Properties predicted by machine learning for possibly hypothetical materials (not simulated directly).

Calculations on intermetallic Fe3Co5 (space group Cmmm) with ML-r2SCAN yield a ρ × λ (best axis) of 7.5 ×10⁻¹⁶ Ω m². Calculations on AgMg2In2 (space group C2/c) with ML-r2SCAN yield a ρ × λ (best axis) of 11.2 ×10⁻¹⁶ Ω m². Calculations on Li2Nd2Ge3 (lithium neodymium germanide) (space group Cmcm) with ML-r2SCAN yield a ρ × λ (best axis) of 42.7 ×10⁻¹⁶ Ω m². With ML-r2SCAN, we obtain for Ti2Al6In3P (titanium aluminum indium phosphide) (space group P1) a ρ × λ (best axis) of 17.1 ×10⁻¹⁶ Ω m².